Output of a DFT surrogate for known or invented materials (not simulated directly).

ML-r2SCAN run on In₄LaGe₂ [P4₂/mnm, No. 136] finished: imaginary part of the dielectric constant at a wavelength of 633 nm = 28.0
ML-r2SCAN run on Zn₃Zr₄CaSiC₂ [P4/nmm, No. 129] finished: imaginary part of the dielectric constant at a wavelength of 633 nm = 18.5
ML-r2SCAN run on Ta3V2Hf6 [Cmmm] finished: imaginary part of the dielectric constant at a wavelength of 633 nm = 16.9
ML-r2SCAN run on SnAu₆Mn [P4/mmm, No. 123] finished: imaginary part of the dielectric constant at a wavelength of 633 nm = 14.2
ML-r2SCAN run on CuPt₂Sb [Pnma, No. 62] finished: imaginary part of the dielectric constant at a wavelength of 633 nm = 19.6
ML-r2SCAN run on Rh₂Al₂TiZr [P2/m, No. 10] finished: imaginary part of the dielectric constant at a wavelength of 633 nm = 22.7
ML-r2SCAN run on ScNi4Rh [F-43m] finished: imaginary part of the dielectric constant at a wavelength of 633 nm = 24.7
ML-r2SCAN run on Lu3Pt4Ge4 [Immm] finished: imaginary part of the dielectric constant at a wavelength of 633 nm = 17.5
ML-r2SCAN run on Mg₁₆Co₉La₂ [P4̄m2, No. 115] finished: imaginary part of the dielectric constant at a wavelength of 633 nm = 20.5
ML-r2SCAN run on Ti₄MgTe₈ [C2/m, No. 12] finished: imaginary part of the dielectric constant at a wavelength of 633 nm = 7.7
ML-r2SCAN run on PdSn2 [I4/mmm] finished: imaginary part of the dielectric constant at a wavelength of 633 nm = 30.4
ML-r2SCAN run on Y4In2Cu12Ir [P63mc] finished: imaginary part of the dielectric constant at a wavelength of 633 nm = 17.4
ML-r2SCAN run on GaCr₃V₄ [P4/mmm, No. 123] finished: imaginary part of the dielectric constant at a wavelength of 633 nm = 25.2
ML-r2SCAN run on V₂Cr₃P₄RhO₂ [Cc, No. 9] finished: imaginary part of the dielectric constant at a wavelength of 633 nm = 18.5
ML-r2SCAN run on Ru₂MnTiZr₂ [P4/mmm, No. 123] finished: imaginary part of the dielectric constant at a wavelength of 633 nm = 26.8
ML-r2SCAN run on SNi₃ [P6₃/mmc, No. 194] finished: imaginary part of the dielectric constant at a wavelength of 633 nm = 19.0
ML-r2SCAN run on Sn₃Rh₂PtMg₃ [P6̄2m, No. 189] finished: imaginary part of the dielectric constant at a wavelength of 633 nm = 14.5
ML-r2SCAN run on PdErGe [Pnma, No. 62] finished: imaginary part of the dielectric constant at a wavelength of 633 nm = 14.2
ML-r²SCAN+rVV10 run on ScTeSe4 [C2/m] finished: imaginary part of the dielectric constant at a wavelength of 633 nm = 6.1
ML-r2SCAN run on S2Ag3AuIn4 [P-4m2] finished: imaginary part of the dielectric constant at a wavelength of 633 nm = 15.4
ML-r2SCAN run on Sn₄Ni₂Al₃ [C2/m, No. 12] finished: imaginary part of the dielectric constant at a wavelength of 633 nm = 30.0
ML-r2SCAN run on GaTa₂Zr [P4mm, No. 99] finished: imaginary part of the dielectric constant at a wavelength of 633 nm = 23.9
ML-r2SCAN run on Au₆LaCa₅ [Immm, No. 71] finished: imaginary part of the dielectric constant at a wavelength of 633 nm = 5.4
ML-r2SCAN run on RhV₄Cl [F4̄3m, No. 216] finished: imaginary part of the dielectric constant at a wavelength of 633 nm = 33.1